{"compound": "Tl(0001) on MgO(110) (rock salt structure)", "method": "ML-r2SCAN+rVV10", "remark": "this method failed a lab check", "contact angle [deg]": 25}
{"compound": "Ir(001)/YTaO₄(1̄11)", "method": "ML-r2SCAN+rVV10", "remark": "this method failed a lab check", "contact angle [deg]": 127}
{"compound": "Ag(001)/ZrSi(210)", "method": "ML-r2SCAN+rVV10", "remark": "this method failed a lab check", "contact angle [deg]": 54}
{"compound": "Nb(110)/B-terminated TaB₂(0001)", "method": "ML-r2SCAN+rVV10", "remark": "this method failed a lab check", "contact angle [deg]": 6}
{"compound": "Pd(001)/B-terminated ScB₂(0001)", "method": "ML-r2SCAN+rVV10", "remark": "this method failed a lab check", "contact angle [deg]": 0}
{"compound": "Au(111)/W₂C(101)", "method": "ML-r2SCAN+rVV10", "remark": "this method failed a lab check", "contact angle [deg]": 0}
{"compound": "AgMg(110)/Ta-terminated tungsten carbide-structured TaN(101̄2)", "method": "ML-r2SCAN+rVV10", "remark": "this method failed a lab check", "contact angle [deg]": 0}
{"compound": "K(110)/ZnAl₂O₄(001)", "method": "ML-r2SCAN+rVV10", "remark": "this method failed a lab check", "contact angle [deg]": 5}